Surrogate-model predictions

surrogate r2SCAN+rVV10 run on tetragonal Sn(101) on top of orthorhombic PtO₂(010) (remark: this method failed a lab check: work of separation) finished: ideal work of separation = 2.89 J/m²
surrogate r2SCAN+rVV10 run on P42/mnm Ti2N(210) on Pnnm RuAs2(010) (remark: this method failed a lab check: work of separation) finished: ideal work of separation = 3.45 J/m²
surrogate r2SCAN+rVV10 run on WC-type MoP(101̄1) on top of tetragonal LuVO₄(100) (remark: this method failed a lab check: work of separation) finished: ideal work of separation = 1.07 J/m²
surrogate r2SCAN+rVV10 run on tetragonal CuGaS₂(101) on top of rhombohedral RbHoSe₂(101̄4) finished: ideal work of separation = 0.59 J/m²
surrogate r2SCAN+rVV10 run on P213 PtAl(100) on P41212 TeO2(100) (remark: this method failed a lab check: work of separation) finished: ideal work of separation = 1.34 J/m²
surrogate r2SCAN+rVV10 run on cubic YPd₃(111) on top of cubic SrMg(110) finished: ideal work of separation = 2.15 J/m²
surrogate r2SCAN+rVV10 run on rock-salt KI(100) on top of trigonal GeO₂(101̄1) finished: ideal work of separation = 0.44 J/m²
surrogate r2SCAN+rVV10 run on rutile IrO₂(110) on top of tetragonal Hf₂Si(101) finished: ideal work of separation = 4.92 J/m²